# Neural-network predictions for possibly hypothetical materials (not first-principles results)

With ML-r²SCAN, we obtain for CaMoO4 (calcium molybdate) (P6_3/mcm) a hole effective mass of 3.13 mₑ. With ML-HSE06 with spin-orbit coupling where it matters, averaged at 300 K, over all directions, we obtain for ordered MgGeSb0.5P1.5 (P2_1/c) an average hole effective mass (HSE06) of 0.39 mₑ.